{"formula": "MgSiN2", "sg": "Pca21", "case": "(110) surface", "xc": "ML-DFT (r2SCAN)", "ionization energy [eV]": 4.61}
{"formula": "a-SiAlOxNy (Si:Al = 72:28, O:N = 95:5)", "xc": "ML-r2SCAN+rVV10", "remark": "a learned potential made the glass", "ρ [g/cm^3]": 2.41}
{"formula": "Ba2La2O12Ta2Ti(0001) surface", "sg": "#148", "xc": "ML-DFT (r2SCAN)", "ionization energy [eV]": 4.64}
{"formula": "CdMg3O4", "sg": "#215", "xc": "ML-r2SCAN+rVV10", "isotopically pure average lattice thermal conductivity at 300 K (r2SCAN, BTE) [W m⁻¹ K⁻¹]": 30.0}
{"formula": "Fe5Ir3(110) surface", "sg": "#123", "xc": "ML-DFT (r2SCAN)", "WF [eV]": 4.99}
{"formula": "Ca4Hg4P13Y", "sg": "#13", "xc": "ML-hybrid DFT (HSE06)", "estimated E_g [eV]": 1.28}
{"formula": "DyGeSi(001) surface", "sg": "#74", "xc": "ML-DFT (r2SCAN)", "surface formation energy [J m-2]": 0.72}
{"formula": "Ag6S4Sr(001) surface", "sg": "#52", "xc": "ML-DFT (r2SCAN)", "surface formation energy [J m-2]": 0.46}